Approximate values from a learned model for real and hypothetical materials (not calculations)

formula  symmetry  theory  density [g/cm³]
La2Gd2Si2O7Se3  I41/amd  ML-r2SCAN meta-GGA  6.15
Y2Cu2Ni15  R-3m  ML-r2SCAN meta-GGA  8.46
Ta4Sb2AsIr3Ru2  P63/mmc  ML-r2SCAN meta-GGA  14.6
CrTa2Sc4SiS8  P42/nnm  ML-r2SCAN meta-GGA  4.95
GdMgMn3B  P6/mmm  ML-r²SCAN+rVV10  6.25
Y4MgCd3In4S16  Aea2  ML-r2SCAN meta-GGA  4.13
Ca2As2O5  Pnma  ML-r2SCAN meta-GGA  3.78
KEuBi2  C2/m  ML-r2SCAN meta-GGA  6.62